A machine-learned model estimated all of the following values to approximate the stated functional; they are not calculations or measurements. Some random noise has been added.

The entry for Ce (001) bonded to TaSi$_{2}$ (10$\bar{1}$1) (C40 structure) with chlorine at an areal density of 4.5 nm^-2 in between (remark: this method has passed no lab check, and failed one on pairs that react) records the ML-estimated r²SCAN+rVV10 work of separation (relaxed, with the impurity staying on whichever surface gives the lower energy) as about 2.4 J m⁻².
We report the ML-estimated r²SCAN+rVV10 relaxed work of separation (cost per unit area of detaching the film, with the impurity on the more favourable face) for a film of Au (001) on HfO$_{2}$ ($\bar{1}$11) (baddeleyite structure) with 13.7 atoms of manganese per square nanometre at the interface (remark: this method failed a lab check: a work of adhesion's change between two substrates) as about 1.4 J m⁻².
Estimated relaxed adhesion energy (work per area to split the interface, minimized over which surface keeps the impurity) for a film of Nb (110) on Ta-ended TaN (0001) (tungsten carbide structure) with boron at 1 monolayer coverage at the interface (remark: this method has passed no lab check, and failed one on pairs that react) (ML-estimated r²SCAN+rVV10): about 5.3 J m⁻².
Question: For the Cr (110)/MgO (110) (rock salt structure) interface with boron at a coverage of 0.83 ML (remark: not checked against measurements), what is the work of adhesion (energy per area to part the interface into relaxed surfaces, leaving the impurity where the energy is lower) in ML-estimated DFT-r2SCAN? Answer: about 2.4 J m⁻².
The relaxed separation work for ZrO$_{2}$ (210) (polar orthorhombic hafnia structure) coated with Nb (110), with 2.6 atoms of hydrogen per square nanometre at the boundary (remark: not checked against measurements), according to ML-estimated DFT-r2SCAN, is about 1.5 J m⁻².
As for the Pt (001)/TiSi$_{2}$ (001) (C54 structure) junction incorporating 13.6 atoms/nm² of hydrogen (remark: not checked against measurements), the relaxed film-substrate work of separation with ML-estimated DFT-r2SCAN comes out at 2.6 J m⁻².
Within the ML-estimated DFT-r2SCAN approximation, the relaxed work of adhesion for the interface between Au (111) and TiSi$_{2}$ (001) (C49 structure) containing titanium at a dose of 5.1e14 cm^-2 (remark: not checked against measurements) takes the value 2.6 J m⁻².
The ML-estimated DFT-r2SCAN functional places the relaxed work of separation (cost per unit area of detaching the film, with the impurity on the more favourable face) for the Ni (001)/TiN (001) (rock salt structure) junction incorporating fluorine at an areal density of 2.5 nm^-2 (remark: not checked against measurements) at 1.12 J m⁻².
Modelling a layer of Ni (111) on a substrate of Bi$_{2}$O$_{3}$ ($\bar{1}$01) (bismite structure) with fluorine at 5.0 atoms per nm² sandwiched between them (remark: not checked against measurements) with ML-estimated DFT-r2SCAN, one finds that the relaxed separation energy per unit area is about 0.5 J m⁻².
The value we adopt for the ML-estimated DFT-r2SCAN work of separation of a film of Sn (100) on ZrO$_{2}$ (210) (polar orthorhombic hafnia structure) with 1.0e15 atoms/cm² of sulfur at the interface (remark: not checked against measurements) is about 0.30 J m⁻².
Note on the Sn (100)/BaO (001) (rock salt structure) stack with 5.5 carbon atoms per square nanometre between the layers (remark: this method failed a lab check: a work of adhesion's change between two substrates): work of separation (relaxed separated slabs minus the joined interface, per unit area, with the impurity on its preferred side) with ML-estimated r²SCAN+rVV10 is 0.8 J m⁻².
If ML-estimated DFT-r2SCAN is used for the Pt (111)/WO$_{3}$ (010) (monoclinic tungsten trioxide structure) interface after the addition of 0.20 ML of manganese (remark: not checked against measurements), the resulting interfacial work of separation (both surfaces relaxed, impurity retained by the one that binds it more strongly) is about 0.5 J m⁻².
In the case of the Sn (100)/B-ended HfB$_{2}$ (0001) (aluminium diboride structure) interface with chlorine at a dose of 3.9e14 cm^-2 (remark: this method has passed no lab check, and failed one on pairs that react), the relaxed work of separation (cost per unit area of detaching the film, with the impurity on the more favourable face) from ML-estimated r²SCAN+rVV10 is about 1.1 J m⁻².
Question: For the W (110)/MgO (110) (rock salt structure) interface with hydrogen at 13.4 atoms per nm² (remark: not checked against measurements), what is the relaxed film-substrate work of separation in ML-estimated DFT-r2SCAN? Answer: 0.7 J m⁻².
When the Ag (111)/Si-ended V$_{3}$Si (111) (A15 structure) junction incorporating a sheet density of 6.2e14 nitrogen atoms per cm² (remark: not checked against measurements) is treated with ML-estimated DFT-r2SCAN, the work of separation is 1.1 J m⁻².
As for the Sr (111)/Ta$_{2}$C (01$\bar{1}$1) (anti-CdI2 structure) boundary decorated with 11.5 atoms/nm² of chlorine (remark: not checked against measurements), the work of separation (relaxed, with the impurity staying on whichever surface gives the lower energy) with ML-estimated DFT-r2SCAN comes out at 0.4 J m⁻².
For a system consisting of CuAu (101) deposited over sulfur at 1/4 monolayer coverage on TaC (001) (rock salt structure) (remark: not checked against measurements), the ML-estimated DFT-r2SCAN relaxed separation work is 0.4 J m⁻².
